Approximate values: calculated results with some random noise added.

Within the approximate HSE06 + SOC approximation, the valence band offset (Hg0.25Mg0.75Te relative to InSb) for a Mg0.75Hg0.25Te/InSb heterostructure on a (110) Hg0.25Mg0.75Te substrate takes the value about -1.1 eV.
The table lists the approximate HSE06 + SOC valence band offset (In0.375Ga0.625As relative to Al0.125Ga0.875As0.3125Sb0.6875) for a Ga0.625In0.375As/Al0.125Ga0.875As0.3125Sb0.6875 heterostructure on a (001) InP substrate as about -0.38 eV.
The valence band offset (LaScO3 relative to PbZrO3) obtained with approximate dielectric-dependent hybrid + SOC for a LaScO3/PbZrO3 heterostructure on a (001) PbSnO3 substrate is about -0.73 eV.
Based on approximate HSE06 + SOC, the valence band offset (CdS0.125Se0.875 relative to CdSe) for a CdSe0.875S0.125/CdSe heterostructure on a (001) CdSe substrate is estimated at about 0.04 eV.
The table lists the approximate HSE06 + SOC valence band offset (Hg0.3125Mg0.6875Te relative to InSb) for Hg0.3125Mg0.6875Te/InSb on InSb(110) as about -1.0 eV.
